We used a machine-learned model to estimate what the named method would give for every value below; these are not calculations or measurements. Some random noise has been added.

In the case of the complex formed by substitutional sulfur on the oxygen site and substitutional tellurium on the oxygen site (SO–TeO) in ferroelectric orthorhombic HfO2, the pair binding energy (energy released on pairing) for neutral pair from neutral constituents from ML-predicted HSE06 is -0.1 eV.
For reference, the ML-predicted HSE06 binding energy (positive if they attract) (between neutral defects) for the Te_O-As_O complex in tetragonal TiSrO₃ (#140) is about 1.7 eV.
Next is a complex of an Au interstitial defect and a vacant O site in bromellite (BeO), where ML-predicted HSE06 puts the binding energy of the complex for neutral defects (positive means attraction) at 8.7 eV.
ML-predicted HSE06 predicts the binding energy (positive if they attract) (between neutral defects) for the La_Ti–C_O complex in rutile (titanium dioxide) to be 2.0 eV.
